Surrogate-model predictions

ML-HSE06 hybrid DFT predicts that Te_O–Zn_Al in alpha-Al2O3 has a pair binding energy (positive = bound) for (Te_O-Zn_Al)^{•••••} from Te_O^{••••} + Zn_Al^{•} of 2.07 eV. estimated HSE06 hybrid DFT gives In_Hf–Nb_Hf in m-HfO2 a pair binding energy (positive = bound) for (In_Hf-Nb_Hf)′′ from In_Hf′ + Nb_Hf′ of -0.16 eV.